Estimates, from a fitted model

Columns: ML-estimated total thermal conductivity [W/(cm K)]; ML-estimated highest zone-centre phonon frequency [cm⁻¹]; ML-estimated formation enthalpy [eV per atom]
Rb2PrCl5: 0.0069, 240, -2.52
Cs2SnO3: 0.0134, 660, -1.87
Yb3GaO6: 0.0424, 690, -3.41
AgLu(WO4)2: 0.0193, 920, -2.36
Ni2P3I4Cl9: 0.0121, 510, -0.62
SiFeTe3: 0.0188, 490, -0.23
Si3In3.41V0.3O0.22: 0.0282, 440, -0.07
Sr2.88Fe0.0135Ni0.0765Mn0.03Al2Ge3O12: 0.0339, 910, -2.84
Cs3Na2ZnBr7: 0.00375, 200, -1.84
Cu3NbS3.29Se0.71: 0.0288, 430, -0.69
Gd0.03Zr0.97S1.926: 0.064, 330, -1.79
SrSi(AsO4)2: 0.0340, 1000, -2.28
SnAsSe3: 0.0115, 280, -0.30
CrAs2: 0.064, 320, -0.22
CuCr1.42Sn0.58S4 (space group #227): 0.0139, 380, -0.71
Se0.78Te0.22 (space group #152): 0.0135, 220, -0.02
Mg3Sb1.54Bi0.46: 0.0130, 250, -0.46
Mn2Ge3: 0.066, 280, -0.11
Ca0.08Sr0.92ZnNiP2O8: 0.0224, 1200, -2.52
IF3: 0.0114, 600, -1.33
As2Zr8O13: 0.0366, 670, -3.34
PO2 (space group #62): 0.052, 1300, -2.19
HfIrZn: 0.124, 240, -0.71
BaAsF7: 0.0167, 700, -2.98
RbLu2F7: 0.0236, 510, -4.11
PrSi3ClO7: 0.0219, 1200, -3.23
Nb0.63Ti0.37S2: 0.0455, 400, -1.30
Hg0.59Zn0.41Se: 0.0092, 220, -0.47
Cu3Sb3MoS4Cl9: 0.0065, 440, -0.75
TiSb12O20: 0.0154, 780, -1.60
Rb6Ti3N11: 0.0206, 1300, -0.59
As4NiSi3: 0.073, 430, -0.18